Estimates from a network trained on simulations for materials that may not exist.

| Compound | Space group | System | Theory | Remark | Result |
|---|---|---|---|---|---|
| NiZn deposited on Ga2AsSb (001) | - | - | ML-r²SCAN with HSE06 band edges | this method failed a lab check | n-SBH 0.10 eV |
| Ga5As3S3 | P3 | As_Ga | ML-DD-RSH-CAM | further charges may be stable | donor level (+/0) above E_v 1.04 eV |